ML estimates for possibly hypothetical materials (not calculations)

compound	space group	system	method	remark	result
amorphous Zr39Pb33Hf28 oxide	-	-	ML-r²SCAN+rVV10	a learned potential made the glass	formation energy per atom -3.06 eV per atom
FeSi4C27	F-43m, #216	neutral Fe-site vacancy, Fe-rich	ML-DFT-r2SCAN	-	ΔE_f 1.80 eV
Ge9O3N10	P2_1/m, #11	-	ML-DFT-HSE06	-	estimated E_g 3.59 eV
LiSb	Pbca, #61	-	ML-DFT-r2SCAN	-	electronic part of the relative permittivity (ε_el) 13.3
Cu2Al7ScZr6	I4/mmm, #139	-	ML-DFT-r2SCAN	-	free-carrier plasma frequency 2.76 eV
Be2P2S7	C2, #5	-	ML-DFT-r2SCAN	-	average electron effective mass 0.84 m_0
amorphous Sb9As7Te84	-	-	ML-r²SCAN+D3	a learned potential made the glass	estimated E_g (without band tails) 0.85 eV
Ti3CaTe4 (100) surface	I4/mmm, #139	-	ML-r²SCAN+rVV10	-	surface energy 0.48 J/m^2